compound, symmetry, system, theory, remark, result
cesium potassium copper arsenide CsK2Cu3As2, "R-3m, rhombohedral", "(0001) slab, from the bulk band edges", ML-r2SCAN+rVV10, -, ionization energy 2.0 eV
InxGa1−xAs (x = 0.125)–InxGa1−xP (x = 0.5625) heterointerface grown on AlAs(001), -, -, ML-HSE06+SOC, this method failed a lab check, hole barrier from the first layer into the second 0.5 eV
strontium gallium nitride Sr3Ga2N4, "C2/c, monoclinic", Ga_N defect, ML-HSE, further charges may be stable, transition level above valence band (+1/0) 1.2 eV
amorphous Zr54Ge30Zn16 oxide, -, -, ML-r2SCAN+rVV10, a learned potential made the glass, density 5.2 g/cm³
a-SiO2/a-HfO2 interface with Ca–La oxide interlayer (cation ratio 50:50), -, -, ML-r²SCAN, a learned potential made the glass; this method failed a lab check; the HfO2 is largely crystalline, threshold shift -0.79 V
rubidium lanthanum sulfide RbLaS2, "R-3m, rhombohedral", -, ML-r2SCAN and r2SCAN+rVV10, -, static dielectric constant 11
NbTl4Sb3O12, "P4mm, tetragonal", "Mg_Nb defect, at the defect's most favorable μ limit", ML-r2SCAN with HSE06 band edges, further charges may be stable, formation energy with Fermi level in mid gap 0.9 eV
La3GeN4F, "Pnma, orthorhombic", "(011) slab, from the bulk band edges", ML-HSE, -, ionization energy 3.5 eV